Estimates from a network trained on simulations for possibly hypothetical materials.

When Rh3Ir on amorphous SiO2 is calculated with ML-DFT-r2SCAN (remark: a learned potential made the glass; this method failed a lab check), the eWF is 4.7 eV.
When SbY in contact with amorphous Al$_2$O$_3$ is calculated with ML-DFT-r2SCAN (remark: a learned potential made the glass; this method failed a lab check), the eWF is 3.5 eV.
We ran ML-DFT-r2SCAN on Sr$_3$Cu in contact with amorphous SiO$_2$ (remark: a learned potential made the glass; this method failed a lab check) and found that its eWF is 2.9 eV.
When NiSb in contact with amorphous HfSiO$_4$ is calculated with ML-DFT-r2SCAN (remark: a learned potential made the glass; this method failed a lab check), the eWF is 4.9 eV.
We ran ML-DFT-r2SCAN on Sn3Ti on amorphous ZrO2 (remark: a learned potential made the glass; this method failed a lab check) and found that its eWF is 4.0 eV.
When crystalline Nb$_3$Re in contact with amorphous Al$_2$O$_3$, with 7 interfacial O atoms per nm² is calculated with ML-DFT-r2SCAN (remark: a learned potential made the glass; this method failed a lab check), the eWF is 4.5 eV.
We ran ML-DFT-r2SCAN on Ni$_3$Lu in contact with amorphous HfSiO$_4$ (remark: a learned potential made the glass; this method failed a lab check) and found that its eWF is 4.0 eV.
We ran ML-DFT-r2SCAN on crystalline Nb$_3$YN$_4$ in contact with amorphous HfO$_2$, with 7 interfacial O atoms per nm² (remark: a learned potential made the glass; this method failed a lab check) and found that its eWF is 4.7 eV.
When IrNi in contact with amorphous HfO$_2$ is calculated with ML-DFT-r2SCAN (remark: a learned potential made the glass; this method failed a lab check), the eWF is 4.6 eV.
When PbMg in contact with amorphous ZrO$_2$ is calculated with ML-DFT-r2SCAN (remark: a learned potential made the glass; this method failed a lab check), the eWF is 3.6 eV.
We ran ML-DFT-r2SCAN on Ta$_3$Zr in contact with amorphous HfO$_2$, with 4.5 interfacial O atoms per nm² (remark: a learned potential made the glass; this method failed a lab check) and found that its eWF is 3.7 eV.
When Lu$_3$Ba in contact with amorphous HfO$_2$ is calculated with ML-DFT-r2SCAN (remark: a learned potential made the glass; this method failed a lab check), the eWF is 3.2 eV.
When crystalline AlW in contact with amorphous HfSiO$_4$, with 4.5 interfacial O atoms per nm² is calculated with ML-DFT-r2SCAN (remark: a learned potential made the glass; this method failed a lab check), the eWF is 4.3 eV.
We ran ML-DFT-r2SCAN on Os$_3$Si in contact with amorphous HfO$_2$ (remark: a learned potential made the glass; this method failed a lab check) and found that its eWF is 4.3 eV.
We ran ML-DFT-r2SCAN on crystalline Ti$_3$ZrN$_4$ in contact with amorphous HfSiO$_4$ (remark: a learned potential made the glass; this method failed a lab check) and found that its eWF is 3.8 eV.
When crystalline AgCa in contact with amorphous HfO$_2$ is calculated with ML-DFT-r2SCAN (remark: a learned potential made the glass; this method failed a lab check), the eWF is 3.3 eV.
We ran ML-DFT-r2SCAN on Zr3Mo on amorphous ZrO2 with 4.5 O/nm² between them (remark: a learned potential made the glass; this method failed a lab check) and found that its eWF is 3.6 eV.
We ran ML-DFT-r2SCAN on crystalline MoN in contact with amorphous HfO$_2$, with 4.5 interfacial O atoms per nm² (remark: a learned potential made the glass; this method failed a lab check) and found that its eWF is 5.1 eV.
When crystalline V$_3$GaN$_4$ in contact with amorphous Al$_2$O$_3$ is calculated with ML-DFT-r2SCAN (remark: a learned potential made the glass; this method failed a lab check), the eWF is 3.8 eV.
We ran ML-DFT-r2SCAN on crystalline HfV on amorphous Al2O3 (remark: a learned potential made the glass; this method failed a lab check) and found that its eWF is 3.5 eV.
We ran ML-DFT-r2SCAN on crystalline MoGaC$_2$ in contact with amorphous ZrO$_2$ (remark: a learned potential made the glass; this method failed a lab check) and found that its eWF is 4.0 eV.
We ran ML-DFT-r2SCAN on crystalline Ir$_3$Tc in contact with amorphous Al$_2$O$_3$, with 7 interfacial O atoms per nm² (remark: a learned potential made the glass; this method failed a lab check) and found that its eWF is 6.3 eV.
We ran ML-DFT-r2SCAN on Pd3Y on amorphous HfO2 (remark: a learned potential made the glass; this method failed a lab check) and found that its eWF is 4.1 eV.
When AuNi on amorphous HfO2 with 7 O/nm² between them is calculated with ML-DFT-r2SCAN (remark: a learned potential made the glass; this method failed a lab check), the eWF is 5.9 eV.
When crystalline Mo3TaC4 on amorphous HfO2 is calculated with ML-DFT-r2SCAN (remark: a learned potential made the glass; this method failed a lab check), the eWF is 4.3 eV.
When ReTi in contact with amorphous HfO$_2$ is calculated with ML-DFT-r2SCAN (remark: a learned potential made the glass; this method failed a lab check), the eWF is 3.7 eV.
We ran ML-DFT-r2SCAN on crystalline Tc$_3$Ta in contact with amorphous ZrO$_2$, with 4.5 interfacial O atoms per nm² (remark: a learned potential made the glass; this method failed a lab check) and found that its eWF is 4.3 eV.
When Ti3Cu on amorphous HfSiO4 with 2 O/nm² between them is calculated with ML-DFT-r2SCAN (remark: a learned potential made the glass; this method failed a lab check), the eWF is 4.0 eV.
We ran ML-DFT-r2SCAN on Al$_3$Co in contact with amorphous ZrO$_2$ (remark: a learned potential made the glass; this method failed a lab check) and found that its eWF is 3.6 eV.
When FePd in contact with amorphous HfSiO$_4$ is calculated with ML-DFT-r2SCAN (remark: a learned potential made the glass; this method failed a lab check), the eWF is 4.8 eV.
When AlHf in contact with amorphous HfO$_2$ is calculated with ML-DFT-r2SCAN (remark: a learned potential made the glass; this method failed a lab check), the eWF is 3.6 eV.
When Ru$_3$Sr in contact with amorphous ZrO$_2$ is calculated with ML-DFT-r2SCAN (remark: a learned potential made the glass; this method failed a lab check), the eWF is 3.6 eV.